ML estimates for real and hypothetical materials (not simulated directly).

ML-r2SCAN run on orthorhombic Y-Sc-Cu compound Y3Sc2Cu3 (Immm) finished: predicted band gap = 0.00 eV
ML-r2SCAN+rVV10 run on monoclinic nickel indium aluminum sulfide Ni2InAlS5 (C2/m) finished: predicted band gap = 0.73 eV
ML-r2SCAN+rVV10 run on CdGaF5·7H2O (P-1) finished: predicted band gap = 5.25 eV
ML-r2SCAN run on tetragonal potassium rubidium molybdenum oxide K2Rb4Mo2O9 (I-4) finished: predicted band gap = 4.14 eV